According to ML-DD-RSH-CAM, Sb vacancy in Ba3ScInSb4 (space group Cc) (remark: further charges may be stable) has a (1-/0) level relative to the valence band maximum of 1.14 eV.
At the ML-r2SCAN+rVV10 with HSE06 band edges level, a vacancy on the Te sublattice in SrMgTe2 (space group R-3m) (remark: further charges may be stable) shows a (1-/0) level relative to the valence band maximum of 2.32 eV.
According to ML-r2SCAN with HSE06 band edges, N on Sn's site in HfNiSn (space group F-43m) (remark: further charges may be stable) has a (1-/0) level relative to the valence band maximum of 0.24 eV.
At the ML-DFT-HSE06 level, B replacing C in C8H12Br2O4 (space group P21/c) (remark: further charges may be stable) shows a (1-/0) level relative to the valence band maximum of 2.21 eV.
At the ML-r2SCAN with HSE06 band edges level, Zn on Y's site in YF3 (space group P63/m) (remark: further charges may be stable) shows a (1-/0) level relative to the valence band maximum of 3.09 eV.
According to ML-r2SCAN with HSE06 band edges, Cu vacancy in Cu6Zn3As4S12 (space group R3) (remark: further charges may be stable) has a (1-/0) level relative to the valence band maximum of 0.05 eV.
According to ML-DFT-HSE06, interstitial O in Zr2TiZn2O8 (space group P-1) (remark: further charges may be stable) has a (1-/0) level relative to the valence band maximum of 2.23 eV.
According to ML-r2SCAN with HSE06 band edges, C on As's site in PtSi3As2 (space group P1) (remark: further charges may be stable) has a (1-/0) level relative to the valence band maximum of 0.00 eV.
At the ML-r2SCAN with HSE06 band edges level, Ce replacing Zr in CuInZrSe3 (space group Cmcm) (remark: further charges may be stable) shows a (1-/0) level relative to the valence band maximum of 0.40 eV.
At the ML-r2SCAN with HSE06 band edges level, Se on P's site in Zn2Si2AsP3 (space group C2) (remark: further charges may be stable) shows a (1-/0) level relative to the valence band maximum of 1.92 eV.
According to ML-DD-RSH-CAM, Si replacing As in LaAs2 (lanthanum diarsenide) (space group P21/c) (remark: further charges may be stable) has a (1-/0) level relative to the valence band maximum of 0.11 eV.
According to ML-DFT-HSE06, N replacing O in TlHCO2 (thallous formate) (space group Pnna) (remark: further charges may be stable) has a (1-/0) level relative to the valence band maximum of 1.82 eV.
At the ML-r2SCAN with HSE06 band edges level, C on the N site in C6H14N8O10S (space group C2/c) (remark: further charges may be stable) shows a (1-/0) level relative to the valence band maximum of 2.77 eV.
At the ML-DFT-HSE06 level, Ag vacancy in Ag2CdSnSe2Te2 (space group C2) (remark: further charges may be stable) shows a (1-/0) level relative to the valence band maximum of 0.04 eV.
At the ML-DFT-HSE06 level, Mg on the Sc site in MgAgScS3 (space group P21/m) (remark: further charges may be stable) shows a (1-/0) level relative to the valence band maximum of 0.01 eV.
According to ML-DFT-HSE06, Al replacing Ge in Mg2Ge3O8 (space group C2/m) (remark: further charges may be stable) has a (1-/0) level relative to the valence band maximum of 0.98 eV.
At the ML-r2SCAN with HSE06 band edges level, a Sb interstitial in Ca3Y2Sb4 (space group Cc) (remark: further charges may be stable) shows a (1-/0) level relative to the valence band maximum of 0.10 eV.
According to ML-DFT-HSE06, Li replacing Cd in Cd3CaSe4 (space group Cmmm) (remark: further charges may be stable) has a (1-/0) level relative to the valence band maximum of 0.00 eV.
At the ML-DFT-HSE06 level, Co on Mg's site in MgZn3S4 (space group P-43m) (remark: further charges may be stable) shows a (1-/0) level relative to the valence band maximum of 3.11 eV.
At the ML-r2SCAN with HSE06 band edges level, H at an interstitial site in Sr2CuO2Br (space group R-3m) (remark: further charges may be stable) shows a (1-/0) level relative to the valence band maximum of 2.76 eV.
According to ML-DFT-HSE06, Mg on In's site in InVO4 (space group P21/c) (remark: further charges may be stable) has a (1-/0) level relative to the valence band maximum of 0.69 eV.
According to ML-DFT-HSE06, C replacing O in AlSiO3 (space group P-31m) (remark: further charges may be stable) has a (1-/0) level relative to the valence band maximum of 2.68 eV.
According to ML-DFT-HSE06, Ti replacing In in In2Se3 (indium sesquiselenide) (space group Cc) (remark: further charges may be stable) has a (1-/0) level relative to the valence band maximum of 1.59 eV.
At the ML-r2SCAN with HSE06 band edges level, Sr on Na's site in NaMnAs (space group P4/nmm) (remark: further charges may be stable) shows a (1-/0) level relative to the valence band maximum of 1.69 eV.
According to ML-DFT-HSE06, Li on Hg's site in CuHg2AlSe4 (space group I-4) (remark: further charges may be stable) has a (1-/0) level relative to the valence band maximum of 0.04 eV.
At the ML-r2SCAN with HSE06 band edges level, Si on P's site in Zn7P10 (space group Fdd2) (remark: further charges may be stable) shows a (1-/0) level relative to the valence band maximum of 0.43 eV.
According to ML-DFT-HSE06, Ta on the In site in Sr2InTaO6 (space group P21/c) (remark: further charges may be stable) has a (1-/0) level relative to the valence band maximum of 5.19 eV.
According to ML-r2SCAN with HSE06 band edges, Mg replacing Y in YCdTeS (space group P21/c) (remark: further charges may be stable) has a (1-/0) level relative to the valence band maximum of 0.09 eV.
According to ML-DFT-HSE06, vanadium replacing Ga in YGaO3 (space group Pnma) (remark: further charges may be stable) has a (1-/0) level relative to the valence band maximum of 4.68 eV.
According to ML-r2SCAN with HSE06 band edges, Li replacing Sr in SrCaO2 (space group I41/amd) (remark: further charges may be stable) has a (1-/0) level relative to the valence band maximum of 0.91 eV.
At the ML-DD-RSH-CAM level, N replacing S in Rb2Li14Pb3S14 (space group Immm) (remark: further charges may be stable) shows a (1-/0) level relative to the valence band maximum of 1.97 eV.
At the ML-DFT-HSE06 level, Sr on Cs's site in CsSbH2Cl8 (space group P-1) (remark: further charges may be stable) shows a (1-/0) level relative to the valence band maximum of 2.80 eV.